Estimates from a network trained on simulations for known or invented materials

Crystal & Symmetry & Theory & Hole mass (in the ab plane) [m_e] \\
\hline
Rb₂Ti₃OF₁₂ & R3̄m & ML-r²SCAN & 16.4 \\